Machine-learning estimates, not calculations

TiGe2(001) (Fddd) on a La(0001) (P63/mmc) substrate / estimated r2SCAN+rVV10 / work of separation per unit area 2.46 J m⁻²
HoTe(100) (Fm-3m) on an Ag(111) (Fm-3m) substrate / estimated r2SCAN+rVV10 / work of separation per unit area 1.34 J m⁻²